These notes report only estimates from a machine-learned model of what the named methods would give, not calculations or measurements. Some random noise has been added.

The surrogate r2SCAN value of the best-site segregation energy for Ir on SiGe(110) with the Na interstitial at the interface (remark: an idealized interface) is -1.76 eV.
For Bi on a host lattice site at the buried interface of PdSi-covered Ge(001) (remark: an idealized interface), the interface segregation energy (lowest-energy interface site minus semiconductor bulk site) expected from surrogate r2SCAN is -1.72 eV.
Going by surrogate HSE06, the binding energy (cost of moving the two defects far apart, all species neutral) for the nearest-neighbour pair of substitutional Al on the Zn site and H substituting for Se in ZnSe (F-43m) should be about 1.5 eV.
As for the first-neighbour pair formed by an extra Zr atom between lattice sites and Fe occupying one Al site in Al2O3 (R-3c) (remark: all defects neutral), the pairwise binding energy with surrogate HSE06 comes out at about 4.1 eV.
If you need the total complex binding energy (summed formation energies of the neutral constituents minus that of the neutral cluster) for a vacancy whose nearest neighbours include two N and one Ga in Ge (Fd-3m), surrogate HSE06 gives about 3.7 eV.
The entry for Si containing the Pd interstitial attached to a complex of one vacancy and three Sn on adjoining lattice sites records the surrogate HSE06 trap binding energy (last interstitial only, all species neutral, positive if trapped) as 1.9 eV.
Based on surrogate r2SCAN, the minimum segregation energy (interface minus semiconductor interior, at the most favourable site) for an interface between TaSn2 and SiGe(001) containing a single Ag interstitial (remark: an idealized interface) is estimated at about -2.52 eV.
Within surrogate r2SCAN+rVV10, the relaxed work of adhesion for the AgMg(110)/α-MoB-type MoB(112) interface after the addition of B at an areal density of 2.6 nm^-2 (remark: this method has passed no lab check, and failed one on pairs that react) comes to 2.6 J/m2.
Using surrogate HSE06, we find that the pairing energy (isolated neutral defects minus neutral pair, positive if bound) for the first-neighbour pair formed by Sn on the In sublattice and Bi occupying one In site in bixbyite In2O3 is 0.5 eV.
We report the surrogate r2SCAN interfacial segregation energy for interstitial Fe at the Si(110) face beneath a layer of Hf4CuSi4 (relaxed from COD 7213544) (remark: an idealized interface) as -2.5 eV.
Q: What is the surrogate HSE06 defect-pair binding energy (all species neutral, positive for attraction) for zinc-blende GaAs containing substitutional Hf on the Ga site and P at a site normally held by As as nearest neighbours? A: 0.9 eV.
According to surrogate HSE06, the complex binding energy (sum of the two neutral formation energies minus that of the neutral pair) for one Zr atom in place of a host B atom with interstitial W as its nearest neighbour in bulk hexagonal BN equals 1.7 eV.
We report the surrogate HSE06 binding energy (neutral pair relative to its separate neutral parts, positive if bound) for a pair of adjacent defects in AlAs (F-43m) comprising Ni substituting for Al and Hf at a site normally held by Al as about 0.8 eV.
